Surrogate-model predictions

1. monoclinic HfO2, Lu replacing a Hf atom next to a N interstitial: ML-HSE06 (remark: shallow levels aren't counted) transition level for 0/-1 relative to the VBM 2.83 eV